Predictions of a model fitted to DFT for real and hypothetical materials (not calculations):

- triclinic Sc5Al3O12 [#1], temperature: 300: ML-DFT (r2SCAN) average lattice thermal conductivity κL at 300 K without isotope scattering (Boltzmann transport equation, r2SCAN) 11.1 W/(m K)
- orthorhombic PbMn3(PO4)3 [#74], at 300 K: ML-r2SCAN+U kL (no isotope scattering) 1.73 W/(m K)
- CdGaAsSe [R3m], at 300 K: ML-r2SCAN+rVV10 kL (no isotope scattering) 8.9 W/(m K)
- CsCdAuSe2 [Cmme]: ML-r2SCAN+rVV10 average lattice thermal conductivity κL at 300 K without isotope scattering (Boltzmann transport equation, r2SCAN) 0.59 W/(m K)
- orthorhombic Zn3C2O7 [#20], temperature: 300: ML-DFT (r2SCAN) average lattice thermal conductivity κL at 300 K without isotope scattering (Boltzmann transport equation, r2SCAN) 2.72 W/(m K)
- orthorhombic AlAsO4 [#65], at 300 K: ML-DFT (r2SCAN) kL (no isotope scattering) 52 W/(m K)
- LaZn3P3 [P42/mnm]: ML-r2SCAN+rVV10 average lattice thermal conductivity κL at 300 K without isotope scattering (Boltzmann transport equation, r2SCAN) 3.6 W/(m K)
- orthorhombic K2GeO2 [#19], at 300 K: ML-DFT (r2SCAN) kL (no isotope scattering) 0.99 W/(m K)